Estimated by a model fitted to DFT

| compound | space group | system | functional | remark | energy of the +5/+3 transition above the valence band top [eV] |
|---|---|---|---|---|---|
| HfO2 | Pca21 | lanthanum replacing a hafnium atom paired with a silicon atom occupying an oxygen site | ML-HSE06 | shallow levels aren't counted | 2.53 |